Surrogate-model predictions

{"compound": "θ-Al₂O₃", "space_group": "C2/m, no. 12", "system": "vacancy-assisted diffusion of substitutional As on O sites, charge state -1", "method": "estimated r2SCAN", "migration barrier [eV]": 4.2}